Note: every value here is a machine-learned estimate of the named method's result; none was calculated or measured. Some random noise has been added.

With the ML-r2SCAN functional, the impurity-modified work of separation for a layer of Ru(0001) on a substrate of B-type pentoxide-type Nb2O5(111) with 7.9 atoms of Zr per square nanometre sandwiched between them (remark: not checked against measurements) works out to 3.1 J/m2.
Evaluating the pair dissociation energy (energy needed to split the neutral pair into isolated neutral defects) for a single Zn vacancy with vanadium occupying one Zn site as its nearest neighbour in InGaZnO4 with ML-HSE06 gives 4.33 eV.
This section concerns Pb(111)/TaN(10-10) (tungsten carbide structure) with O at a coverage of 1 ML between film and substrate (remark: this method has passed no lab check, and failed one on pairs that react), whose interfacial work of separation (both surfaces relaxed, impurity retained by the one that binds it more strongly) in ML-r2SCAN+rVV10 is about 0.95 J/m².
The segregation energy (energy change on moving the dopant from inside the semiconductor to its most stable interface site) obtained with ML-r2SCAN for substitutional B at the junction of ScSb and Si(001) (remark: an idealized interface) is about -0.9 eV.
ML-r2SCAN | one Be atom in place of a host Ge atom at an interface site in the FeGe (FeSi type)/Ge(001) stack (remark: an idealized interface) | bulk-to-interface transfer energy (dopant energy at the best interface site minus that in the semiconductor) | about -0.89 eV
This section concerns Si at a site normally held by Al and a single Se atom replacing As on neighbouring sites in zinc-blende AlAs (remark: all defects neutral), whose defect-pair binding energy in ML-HSE06 is 0.2 eV.
For an overlayer of Ni(001) on In2O3(110) (bixbyite structure) with 11.0 atoms/nm² of S at the buried interface (remark: not checked against measurements), the interfacial work of separation (both surfaces relaxed, impurity retained by the one that binds it more strongly) expected from ML-r2SCAN is 0.2 J/m2.
The value we adopt for the ML-HSE06 binding energy of a pair of adjacent defects in TiO2 (I41/amd) comprising a single O vacancy and the S_i defect (remark: all defects neutral) is 5.0 eV.
Within ML-HSE06, the binding energy for interstitial vanadium paired with Te on the As sublattice at nearest-neighbour distance in zinc-blende BAs (remark: all defects neutral) comes to about 0.6 eV.
For reference, the ML-r2SCAN+rVV10 relaxed separation work (lower of the values for leaving the impurity on the film or on the substrate) for a layer of Au(001) on a substrate of SiO2(101) (α-cristobalite structure) with Mg at 0.93 monolayer coverage sandwiched between them (remark: this method failed a lab check: a work of adhesion's change between two substrates) is 0.6 J/m².
According to ML-HSE06, the neutral-state binding energy for Zr at a site normally held by Al and the Ni-on-Al substitution side by side in θ-Al2O3 equals about 1.0 eV.
With ML-r2SCAN, the relaxed work of separation for the AgMg(110)/rutile-type IrO2(100) interface with 1.00 ML of H (remark: not checked against measurements) is 1.8 J/m2.
Going by ML-r2SCAN, the segregation energy (negative when the best interface site is more stable than a site inside the semiconductor) for one Pd atom in an interstitial position sitting between the NiSi (MnP type) film and the SiGe(001) surface (remark: an idealized interface) should be about -1.50 eV.
ML-HSE06 binding energy (energy released when two neutral defects form a neutral pair) for an extra Zr atom between lattice sites directly beside La occupying one Ge site in SiGe (F-43m): 2.5 eV.
In the case of the Bi(0001)/CoSi2(111) (fluorite structure) boundary decorated with C impurities at 4.1e14 cm⁻² (remark: not checked against measurements), the relaxed separation energy per unit area from ML-r2SCAN is about 0.27 J/m2.
